* Ga dissolved in Rh at 650 K: ML-r2SCAN meta-GGA free energy of segregation to grain boundaries -0.32 eV
* Te in Ru at 650 K: ML-r2SCAN meta-GGA free energy of segregation to grain boundaries -1.01 eV
* Zr in Al at 700 K: ML-r2SCAN meta-GGA free energy of segregation to grain boundaries -0.43 eV
* Zn dissolved in Al at 900 K: ML-r2SCAN meta-GGA free energy of segregation to grain boundaries -0.16 eV